Machine-learning estimates, not calculations

1. wurtzite BeO, Zn on Be's site next to interstitial H: ML-HSE06 charge-conserving binding energy for Zn_Be(0) + H_i(+1) → Zn_Be–H_i(+1) 0.17 eV
2. zinc-blende GaAs, S on the As site paired with a Li atom at an interstitial site: ML-estimated HSE06 complex binding energy with E_F at the conduction band's bottom -0.03 eV
3. alpha-quartz SiO2 (P3221), nearest-neighbour pair of Sc at a site normally held by Si and Sc at a site normally held by Si: estimated HSE06 energy released by the reaction Sc_Si(-1) + Sc_Si(-1) → Sc_Si–Sc_Si(-2) -1.17 eV
4. polar orthorhombic HfO2 (Pca21), extra N atom between lattice sites paired with F substituting for O at nearest-neighbour distance: ML-HSE06 binding energy (positive if they attract) (F_O(+1) + N_i(+3) → F_O–N_i(+4)) -0.21 eV
5. wurtzite AlN, C_N substitution paired with a Cd atom occupying an Al site: ML-estimated HSE06 complex binding energy, C_N(+1) + Cd_Al(+1) → C_N–Cd_Al(+2) 2.61 eV
6. rhombohedral LaAlO3, complex of substitutional Ca on the La sublattice and substitutional W on the La sublattice: ML-estimated HSE06 binding energy (positive if they attract) (Ca_La(-1) + W_La(+2) → Ca_La–W_La(+1)) 0.36 eV
7. MgO (Fm-3m), Fe-on-Mg substitution with a single O vacancy as its nearest neighbour: ML-estimated HSE06 charge-conserving binding energy for Fe_Mg(+1) + v_O(+1) → Fe_Mg–v_O(+2) -0.23 eV
8. hafnon, HfSiO4, Cu_Hf-F_i pair: ML-HSE06 neutral binding energy 1.75 eV